At the ML-DFT-r2SCAN level, VZnCuO4 (C2221) shows an average longitudinal optical (LO) phonon energy of 45 meV.

At the ML-DFT-r2SCAN level, BiCuO3 (C2/m) shows an average longitudinal optical (LO) phonon energy of 39 meV.